ML-r2SCAN gives CaIr4Sn6 [I-42m] an electrical resistivity times electron MFP of 37.3 ×10⁻¹⁶ Ω m².